Estimated by a model fitted to DFT

Task: estimate the ML-r2SCAN+rVV10 result for Im-3m Mo(111) on F-43m GaSb(111)A (remark: this method failed a lab check: work of separation).
Answer: ideal work of separation 3.1 J/m²